Surrogate-model predictions

Compound & Case & Theory & Binding energy associated with Ba_Hf(-1) + Cr_i(+3) → Ba_Hf–Cr_i(+2) [eV] \\
\hline
monoclinic HfO2 & single Cr interstitial in the first coordination shell of a single Ba atom replacing Hf & ML-estimated HSE06 & 2.09 \\